At the ML-r2SCAN meta-GGA level, Cu3Ni4Sn16Rh (P4/mmm) shows an imaginary part of the interband dielectric function at 5 eV of 6.51.
At the ML-r2SCAN meta-GGA level, Au2Ca2Ge (Immm, No. 71) shows an imaginary part of the interband dielectric function at 5 eV of 5.98.
According to ML-r2SCAN meta-GGA, Cr2Zn8ScY (P21/m, No. 11) has an imaginary part of the interband dielectric function at 5 eV of 7.65.
At the ML-r2SCAN meta-GGA level, ZnGaTaHf (P4mm, No. 99) shows an imaginary part of the interband dielectric function at 5 eV of 10.5.
At the ML-r2SCAN meta-GGA level, AgIr2La2 (Immm, No. 71) shows an imaginary part of the interband dielectric function at 5 eV of 8.5.
According to ML-r²SCAN+rVV10, IrSr6O2 (C2/m, No. 12) has an imaginary part of the interband dielectric function at 5 eV of 2.08.
At the ML-r2SCAN meta-GGA level, AuSc4C2S (P-6m2, No. 187) shows an imaginary part of the interband dielectric function at 5 eV of 6.82.
According to ML-r2SCAN meta-GGA, Al3CoFe (Pmmm, No. 47) has an imaginary part of the interband dielectric function at 5 eV of 12.7.
At the ML-r2SCAN meta-GGA level, CaPd4Zn2Ge (R-3m) shows an imaginary part of the interband dielectric function at 5 eV of 5.41.
According to ML-r2SCAN meta-GGA, Ru7VNb3Ti8 (Pm-3, No. 200) has an imaginary part of the interband dielectric function at 5 eV of 14.1.
According to ML-r2SCAN meta-GGA, ScCoGe3 (Pnma) has an imaginary part of the interband dielectric function at 5 eV of 12.6.
At the ML-r2SCAN meta-GGA level, Zn4Rh2Mg (Cmcm, No. 63) shows an imaginary part of the interband dielectric function at 5 eV of 7.95.
At the ML-r2SCAN meta-GGA level, Fe2Ni9In (P4/mmm) shows an imaginary part of the interband dielectric function at 5 eV of 5.40.
According to ML-r2SCAN meta-GGA, Ho16Ga21Ge28B4O3 (Cm) has an imaginary part of the interband dielectric function at 5 eV of 9.6.
According to ML-r2SCAN meta-GGA, Ir2Ni6Si (C2/m, No. 12) has an imaginary part of the interband dielectric function at 5 eV of 6.43.
According to ML-r2SCAN meta-GGA, Th2Mn3Si7Ir3Ru4 (P-31m, No. 162) has an imaginary part of the interband dielectric function at 5 eV of 10.3.
At the ML-r2SCAN meta-GGA level, Ni2ThGe2 (I4/mmm, No. 139) shows an imaginary part of the interband dielectric function at 5 eV of 11.4.
At the ML-r2SCAN meta-GGA level, PdMg2La (Cmcm, No. 63) shows an imaginary part of the interband dielectric function at 5 eV of 5.03.
According to ML-r2SCAN meta-GGA, InCa3 (P4/mmm, No. 123) has an imaginary part of the interband dielectric function at 5 eV of 3.61.
At the ML-r2SCAN meta-GGA level, Ir2Y3Ge3 (Cmcm, No. 63) shows an imaginary part of the interband dielectric function at 5 eV of 9.3.
According to ML-r2SCAN meta-GGA, Ta3HfCa3N8 (P-421m, No. 113) has an imaginary part of the interband dielectric function at 5 eV of 4.97.
At the ML-r2SCAN meta-GGA level, LaZnZrSc (Pmmm, No. 47) shows an imaginary part of the interband dielectric function at 5 eV of 5.68.
At the ML-r2SCAN meta-GGA level, Pt2MgScCa (I-4m2, No. 119) shows an imaginary part of the interband dielectric function at 5 eV of 7.20.
According to ML-r2SCAN meta-GGA, Ga3Au2La3 (Cmcm, No. 63) has an imaginary part of the interband dielectric function at 5 eV of 8.8.